Formula & Method & Remark & Electron barrier from the first layer into the second [eV] \\
\hline
β-Al0.25In0.5Ga1.25O3/β-Al0.25Ga1.75O3 on β-Al1.25In0.25Ga0.5O3(010) & an ML model of a dielectric-dependent hybrid+SOC & this method failed a lab check & 0.61 \\